Estimated by a model fitted to DFT

alpha-beryllium monoxide, F_O-I_O | ML-estimated HSE06 (remark: shallow levels aren't counted) | (2-/4-) charge transition level below the CBM 0.12 eV
ordered Hf0.5Zr0.5O2 (Pc), Br_O-Ca_Zr, compositionally ordered alloy | surrogate HSE06 (remark: shallow levels aren't counted) | (+/-) charge transition level above the VBM 1.34 eV